Estimates for ideal, clean interfaces

Calculations on a film of R-3m MoB<sub>2</sub>(01-12) on Pm-3m TbZn(110) with estimated r²SCAN+rVV10 yield a work of separation of 3.1 J/m².

With estimated r²SCAN+rVV10, we obtain for I4/mmm Hf3Te2(001) on Pnma GeS(100) (remark: this method failed a lab check: work of separation) a work of separation of 0.3 J/m².

With estimated r²SCAN+rVV10, we obtain for a film of F-43m LiAlSi(110) on Pn-3m Cu<sub>2</sub>O(110) a work of separation of 2.1 J/m².

Calculations on a film of Fd-3m HfMo<sub>2</sub>(100) on Fd-3m Bi<sub>2</sub>Ru<sub>2</sub>O<sub>7</sub>(111) with estimated r²SCAN+rVV10 yield a work of separation of 4.7 J/m².